Neural-network predictions (not simulated directly).

When NaErTeS (#160) is calculated with ML-r2SCAN+SOC, the conduction band spin-splitting energy is 0.0 meV. When C₁₆H₁₅N₃S₂ (#2) is calculated with ML-r2SCAN+SOC, the conduction band spin-splitting energy is 0.0 meV. When Rb3Ru2Cl9 (P2/c) is calculated with ML-r2SCAN+SOC, the conduction band spin-splitting energy is 0.0 meV. We ran ML-r2SCAN+SOC on Ba3Sr2Sc5Te15Au5 (Cmcm) and found that its conduction band spin-splitting energy is 0.0 meV. When AgSi₄O₃SF₉ (#2) is calculated with ML-r2SCAN+SOC, the conduction band spin-splitting energy is 0.0 meV. When Cs₆HCl₃Se₂ (#12) is calculated with ML-r2SCAN+SOC, the conduction band spin-splitting energy is 0.0 meV. When CsLi₂PrNdCd₂F₁₃ (#2) is calculated with ML-r2SCAN+SOC, the conduction band spin-splitting energy is 0.0 meV. When NiBiO₂Cl (#63) is calculated with ML-r2SCAN+SOC, the conduction band spin-splitting energy is 0.0 meV. When CsRbNaInF₆ (#62) is calculated with ML-r2SCAN+SOC, the conduction band spin-splitting energy is 0.0 meV. When Mg₂Cu₂GeTe₄S (#147) is calculated with ML-r2SCAN+SOC, the conduction band spin-splitting energy is 0.2 meV. When Ra₄ZnZrTa₂O₁₂ (#123) is calculated with ML-r2SCAN+SOC, the conduction band spin-splitting energy is 0.0 meV. When BeHgSi₂P₄ (#82) is calculated with ML-r2SCAN+SOC, the conduction band spin-splitting energy is 0.1 meV. We ran ML-r2SCAN+SOC on MgIn₂SnO₆ (#146) and found that its conduction band spin-splitting energy is 0.0 meV. When sibirskite (CaBO₂(OH)) is calculated with ML-r2SCAN+SOC, the conduction band spin-splitting energy is 0.0 meV. We ran ML-r2SCAN+SOC on RbSr₂US₅ (#71) and found that its conduction band spin-splitting energy is 0.0 meV. When NaPdTlF₆ (#149) is calculated with ML-r2SCAN+SOC, the conduction band spin-splitting energy is 0.9 meV. We ran ML-r2SCAN+SOC on Ge(SeO₃)₂ (#82) and found that its conduction band spin-splitting energy is 3.1 meV. When SOBr₂ (#14) is calculated with ML-r2SCAN+SOC, the conduction band spin-splitting energy is 0.0 meV. We ran ML-r2SCAN+SOC on CuTiTeO₆ (#149) and found that its conduction band spin-splitting energy is 0.1 meV. We ran ML-r2SCAN+SOC on CaHgAsSe₃ (#14) and found that its conduction band spin-splitting energy is 0.0 meV. When Ag3LuI6 (C2) is calculated with ML-r2SCAN+SOC, the conduction band spin-splitting energy is 0.2 meV. When C12H12S2N8Mg (P-421c) is calculated with ML-r2SCAN+SOC, the conduction band spin-splitting energy is 0.0 meV. When Y₃TeBr₇ (#156) is calculated with ML-r2SCAN+SOC, the conduction band spin-splitting energy is 0.0 meV. When ZnAu₂O₄ (#88) is calculated with ML-r2SCAN+SOC, the conduction band spin-splitting energy is 0.0 meV.